Machine-learning estimates for materials that may not exist:

## AlGaSb (50% Al)/InGaSb (43.75% In) interface grown on InAs0.75P0.25(001)
ML-HSE06 + SOC results
remark: this method failed a lab check
valence band offset of Al0.5Ga0.5Sb with respect to In0.4375Ga0.5625Sb: -0.37 eV

## InGaSb (6.25% In)/InAlP (31.25% In) interface grown on InAs(001)
ML-HSE06 + SOC results
remark: this method failed a lab check
valence band offset of In0.0625Ga0.9375Sb with respect to In0.3125Al0.6875P: 1.00 eV

## InAs/In0.375Al0.625As0.8125Sb0.1875 interface grown on MgSe0.5625Te0.4375(110)
ML-HSE06 + SOC results
remark: this method failed a lab check
valence band offset of InAs with respect to In0.375Al0.625As0.8125Sb0.1875: 0.00 eV

## In0.0625Al0.4375Ga0.5P/GaSb interface grown on Al0.8125Ga0.1875P(110)
ML-HSE06 + SOC results
remark: this method failed a lab check
valence band offset of In0.0625Al0.4375Ga0.5P with respect to GaSb: -1.99 eV

## In0.125Al0.6875Ga0.1875N/MgZnO (18.75% Mg) interface grown on GaN(0001)
ML-HSE06 + SOC results
remark: this method failed a lab check
valence band offset of In0.125Al0.6875Ga0.1875N with respect to Mg0.1875Zn0.8125O: -0.26 eV

## In0.3125Al0.4375Ga0.25As0.8125Sb0.1875/InAs interface grown on In0.0625Ga0.9375Sb(001)
ML-HSE06 + SOC results
remark: this method failed a lab check
valence band offset of In0.3125Al0.4375Ga0.25As0.8125Sb0.1875 with respect to InAs: 0.14 eV

## InGaP (31.25% In)/InSb interface grown on GaAs(110)
ML-HSE06 + SOC results
remark: this method failed a lab check
valence band offset of In0.3125Ga0.6875P with respect to InSb: -1.83 eV

## InGaN (18.75% In)/AlN interface grown on AlN(10−10)
ML-HSE06 + SOC results
remark: this method failed a lab check
valence band offset of In0.1875Ga0.8125N with respect to AlN: 1.14 eV